These calculated values have been blurred a little, so none is exact.

If you need the segregation energy at the most favourable site for a solid solution of platinum in tungsten at a temperature of 800 K, approximate r2SCAN gives about -2.0 eV.
This section concerns a solid solution of bromine in nickel at a temperature of 500 K, whose segregation energy at the most favourable site in approximate r2SCAN is -1.55 eV.
When a solid solution of strontium in palladium at a temperature of 400 K is treated with approximate r2SCAN, the segregation energy at the most favourable site is about -1.38 eV.
Within approximate r2SCAN, the segregation energy at the most favourable site for a solid solution of sulfur in silver at a temperature of 500 K comes to -0.76 eV.
[approximate r2SCAN] The segregation energy at the most favourable site for a solid solution of silver in platinum at a temperature of 500 K is about -0.4 eV.
In this work, the segregation energy at the most favourable site for a solid solution of silicon in copper at a temperature of 800 K at the approximate r2SCAN level is -0.78 eV.
At the approximate r2SCAN level, the segregation energy at the most favourable site for a solid solution of chlorine in nickel at a temperature of 750 K is -1.4 eV.
For the segregation energy at the most favourable site for H in Ru at 850 K, the approximate r2SCAN value is -0.39 eV.
Note on a solid solution of vanadium in tungsten at a temperature of 850 K: segregation energy at the most favourable site with approximate r2SCAN is -0.10 eV.
Using approximate r2SCAN, we find that the segregation energy at the most favourable site for a solid solution of barium in tantalum at a temperature of 700 K is -2.00 eV.
The approximate r2SCAN prediction for the segregation energy at the most favourable site of Tc in Mo at 400 K is about -0.83 eV.
The approximate r2SCAN segregation energy at the most favourable site for a solid solution of chlorine in tantalum at a temperature of 900 K is about -2.70 eV.
